Task: estimate the ML-r2SCAN with hybrid band edges result for amorphous Sc1O0.91N0.39 on monolayer MoTe2 (remark: a learned potential made the glass; this method failed a lab check).
Answer: ΔEc (insulator relative to the semiconductor) 1.9 eV

Task: estimate the ML-r2SCAN with hybrid band edges result for amorphous Si0.9Sc0.1O1.95/InGaAs2 (remark: a learned potential made the glass; this method failed a lab check).
Answer: ΔEc (insulator relative to the semiconductor) 4.7 eV

Task: estimate the ML-r2SCAN with hybrid band edges, after melting in r2SCAN result for amorphous Si0.6Al0.4O1.8/Ge (remark: this method failed a lab check).
Answer: ΔEc (insulator relative to the semiconductor) 4.1 eV

Task: estimate the ML-r2SCAN with hybrid band edges result for amorphous Be0.8Ti0.2O1.2 on GaN (remark: a learned potential made the glass; this method failed a lab check).
Answer: ΔEc (insulator relative to the semiconductor) 1.6 eV

Q: What does ML-r2SCAN with hybrid band edges give for amorphous Si0.8Zn0.2Al1.9 on 4H-SiC (remark: a learned potential made the glass; this method failed a lab check)?
A: The ΔEc (insulator relative to the semiconductor) is 0.1 eV.

Q: What does ML-r2SCAN with hybrid band edges give for amorphous Zr0.9La0.1O1.42N0.35/4H-SiC (remark: a learned potential made the glass; this method failed a lab check)?
A: The ΔEc (insulator relative to the semiconductor) is -0.1 eV.

Task: estimate the ML-r2SCAN with hybrid band edges result for amorphous Ge0.6Al0.4O1.1N0.47/4H-SiC (remark: a learned potential made the glass; this method failed a lab check).
Answer: ΔEc (insulator relative to the semiconductor) -0.1 eV

Task: estimate the ML-r2SCAN with hybrid band edges result for amorphous Hf0.8Tm0.2O1.9/GaN (remark: a learned potential made the glass; this method failed a lab check; 4f levels left out).
Answer: ΔEc (insulator relative to the semiconductor) 1.8 eV

Task: estimate the ML-r2SCAN with hybrid band edges result for amorphous Nb0.9Hf0.1O1.95/SiGe3 (remark: a learned potential made the glass; this method failed a lab check).
Answer: ΔEc (insulator relative to the semiconductor) 0.7 eV

Q: What does ML-r2SCAN with hybrid band edges give for amorphous BPO4/3C-SiC (remark: a learned potential made the glass; this method failed a lab check)?
A: The ΔEc (insulator relative to the semiconductor) is 4.1 eV.

Task: estimate the ML-r2SCAN with hybrid band edges result for amorphous Sm2Ba2O5 on GaN (remark: a learned potential made the glass; this method failed a lab check; 4f levels left out).
Answer: ΔEc (insulator relative to the semiconductor) 1.1 eV

Task: estimate the ML-r2SCAN with hybrid band edges result for amorphous Al0.8Pr0.2O1.5/Si (remark: a learned potential made the glass; this method failed a lab check; 4f levels left out).
Answer: ΔEc (insulator relative to the semiconductor) 1.7 eV